# Estimates from a network trained on simulations (not simulated directly)

crystal & symmetry & theory & remark & predicted band gap [eV] \\
\hline
CuGa$_2$P$_5$ & I$\bar{4}$2m & ML-HSE06+D3 & - & 1.50 \\
KSc(SO$_4$)$_2$ & P$\bar{3}$m1 & ML-HSE06 & - & 5.99 \\
Rb$_3$CaLa$_3$S$_8$ & P2/m & ML-HSE06 & - & 2.00 \\
Ca$_9$Sn$_6$Pd$_5$Se$_{20}$ & P1 & ML-HSE06 & - & 0.95 \\
La$_4$Mn$_2$PSeN$_4$ & P2$_1$/c & ML-DD-RSH-CAM with spin-orbit coupling & - & 0.78 \\
Li$_8$TlV$_{16}$Cu$_7$Se$_{32}$ & P2$_1$/c & ML-GW (G₀W₀@r2SCAN) & - & 0.50 \\
ordered Rb$_{0.5}$K$_{1.5}$SeO$_4$ & P$\bar{3}$m1 & ML-HSE06 & - & 5.96 \\
Be$_2$Y$_2$O$_5$ & Cmcm & ML-HSE06 & - & 5.49 \\
LaCrSeO6 & P-31c & ML-HSE06 & - & 3.96 \\
K$_2$HfBr$_4$Cl$_2$ & C2/m & ML-G0W0 with spin-orbit coupling & - & 5.58 \\
Al9Ga3Cu4Ni8 & P4mm & ML-HSE06 with spin-orbit coupling & - & 0.00 \\
MgMnTaO6 & P42nm & ML-HSE06 & - & 0.05 \\
YMg3AsP2 & Pnma & ML-HSE06 & - & 1.17 \\
RbBaY$_3$GeF$_{16}$ & P$\bar{1}$ & ML-HSE06 & - & 8.74 \\
Gd12Dy4Se5S4O15 & C2/c & ML-HSE06 & 4f levels left out & 2.97 \\
Cs16HgMg4As8 & R-3m & ML-HSE06 & - & 1.33 \\